Machine-learning estimates

Pr3VO7 [P-4b2] by ML-r²SCAN → static dielectric constant κ 16.2
HfZr2N4 [Pnma] by ML-r²SCAN → static dielectric constant κ 58.3